Estimated by a model fitted to DFT

| compound | space group | case | functional | remark | result |
|---|---|---|---|---|---|
| wurtzite AlN | - | Mg on Al's site next to interstitial K | surrogate HSE06 | shallow levels aren't counted | position of the +1/0 level above the VBM 0.26 eV |
| orthorhombic Si2N2O | - | boron substituting for silicon paired with manganese substituting for silicon | estimated HSE06 | shallow levels aren't counted | 0/-1 level relative to the VBM 1.94 eV |
| 4H-SiC | - | substitutional N on the Si site and one Ga atom in place of a host Si atom on neighbouring sites | ML-HSE06 | shallow levels aren't counted | transition level above valence band (-1/-2) 2.99 eV |
| diamond cubic Si | Fd-3m | Ru on the Si sublattice with the Ge_Si substitutional defect as its nearest neighbour | estimated HSE06 | shallow levels aren't counted | transition level for +2/+1 relative to the VBM 0.5 eV |
| α-quartz SiO2 | - | vacancy of Si next to interstitial Na | estimated HSE06 | shallow levels aren't counted | -2/-3 level relative to the VBM 4.96 eV |
| monoclinic Ga2O3 | - | Mg on the Ga site paired with a Mn interstitial | ML-predicted HSE06 | shallow levels aren't counted | ε(+2/+1) − E_V 1.89 eV |
| monoclinic ZrO2 | P21/c | interstitial O beside substitutional Mn on the Zr sublattice | surrogate HSE06 | shallow levels aren't counted | energy of the -1/-3 transition above the valence band top 2.67 eV |
| theta-Al2O3 | - | vacancy left by a missing Al atom immediately neighbouring one Lu atom in place of a host Al atom | ML-estimated HSE06 | shallow levels aren't counted | transition level for +1/0 relative to the VBM 0.68 eV |
| cubic Y2O3 | - | substitutional As on the O sublattice paired with a Ca_Y substitution | ML-predicted HSE06 | shallow levels aren't counted | ε(-1/-2) referenced to the valence band edge 3.25 eV |
| β-Si3N4 | - | Sb on Si's site next to interstitial H | ML-HSE06 | shallow levels aren't counted | 0/-2 level, VBM-referenced 4.38 eV |
| hexagonal La2O3 | - | Zn-on-La substitution as a nearest neighbour of Al at a site normally held by La | ML-HSE06 | shallow levels aren't counted | transition level above valence band (+2/+1) 0.61 eV |
| cubic BAs | F-43m | Nb on B's site next to interstitial O | ML-HSE06 | shallow levels aren't counted | +1/0 level relative to the VBM 1.02 eV |